Machine-learning estimates, not calculations

When the P63/mmc Os(10-11)/P4132 Mo3Al2C(100) interface is calculated with ML-estimated r2SCAN+rVV10, the work of separation is 5.3 J/m².
When the Cmcm SrSn(001)/Imma Ca3GeO(121) interface is calculated with ML-estimated r2SCAN+rVV10 (remark: this method failed a lab check: work of separation), the work of separation is 1 J/m².
We ran ML-estimated r2SCAN+rVV10 on the Fm-3m K2Pt(110)/R-3m Cs2O(0001) interface and found that its work of separation is 0.3 J/m².
We ran ML-estimated r2SCAN+rVV10 on Fd-3m LaRh2(111) on P63mc BeO(0001)A (remark: this method failed a lab check: work of separation) and found that its work of separation is 2.1 J/m².
We ran ML-estimated r2SCAN+rVV10 on the Im-3m Ir3Ge7(100)/C2/m Ni3Sn4(001) interface and found that its work of separation is 2.1 J/m².
When the Pm-3m HoHg(100)/Pm-3n W(110) interface is calculated with ML-estimated r2SCAN+rVV10, the work of separation is 3.7 J/m².
We ran ML-estimated r2SCAN+rVV10 on the Fm-3m TaN(100)/Im-3m V(110) interface and found that its work of separation is 4.1 J/m².
When the Pm-3n Nb3Ge(111)/R-3m As(0001) interface is calculated with ML-estimated r2SCAN+rVV10, the work of separation is 2.8 J/m².
When the Hf(0001)–Ta2O5(111) (B-type pentoxide structure) interface is calculated with ML-estimated r2SCAN+rVV10 (remark: this method failed a lab check: a work of adhesion's change between two substrates), the work of separation is 2.8 J/m².
We ran ML-estimated r2SCAN+rVV10 on the P42/mnm MoO2(100)/P42/nmc ZrO2(001) interface (remark: this method failed a lab check: work of separation) and found that its work of separation is 0.6 J/m².
When Pm-3m BaMoO3(100) on Fd-3m LaPt2(111) is calculated with ML-estimated r2SCAN+rVV10, the work of separation is 2.9 J/m².
When Fddd TiSi2(001) on C2/c Y2SiO5(11-1) is calculated with ML-estimated r2SCAN+rVV10 (remark: this method failed a lab check: work of separation), the work of separation is 1.3 J/m².
When the P63/mmc Co(10-10)/Pm-3m NbRh3(110) interface is calculated with ML-estimated r2SCAN+rVV10, the work of separation is 5.1 J/m².
When the Fd-3m PrPt2(100)/Fm-3m CoSi2(110) interface is calculated with ML-estimated r2SCAN+rVV10, the work of separation is 3.4 J/m².
We ran ML-estimated r2SCAN+rVV10 on the P4/mmm TaRu(101)/I4/m Zr5Te4(110) interface and found that its work of separation is 2 J/m².
When the I4/mmm Ba2ZrS4(001)/P4/nmm CaHCl(001) interface is calculated with ML-estimated r2SCAN+rVV10, the work of separation is 0.2 J/m².